# Surrogate-model predictions for real and hypothetical materials (not simulated directly)

- FeBPO (Pmc21): ML-DFT-r2SCAN D$_{calc}$ 4.35 g cm⁻³
- La$_{2}$Mg$_{3}$Be$_{6}$In$_{2}$Se$_{15}$ (Cm): ML-DFT-r2SCAN universal elastic anisotropy (A$_{U}$) 0.238